# Output of a DFT surrogate (not first-principles results)

ML-r2SCAN and HSE06 run on LuNb2O8Rb3 in #164 finished: static ε_r = 11.8
ML-r²SCAN run on AlCdPSe in #25 finished: bulk modulus K = 66 GPa